These calculated values have been blurred a little, so none is exact

{"formula": "diamond cubic Si", "sg": "Fd-3m", "case": "B on Si's site next to interstitial C", "xc": "approximate HSE06", "transition level below conduction band (+1/0) [eV]": 1.3}
{"formula": "wurtzite GaN", "case": "vacant Ga site adjacent to Ge on the Ga site", "xc": "approximate HSE06", "transition level above valence band (0/-1) [eV]": 1.58}
{"formula": "monoclinic HfO2", "sg": "P2_1/c", "case": "Zr on the Hf site adjacent to La on the Hf site", "xc": "approximate HSE06", "remark": "the host may rearrange around La_Hf(+2)", "binding energy (positive if they attract) (La_Hf(+2) + Zr_Hf(0) → La_Hf–Zr_Hf(+2)) [eV]": -0.14}